MgZnTe₂ in I-42d, no. 122
functional: ML-DFT-r2SCAN
electronic permittivity by r2SCAN: 6.16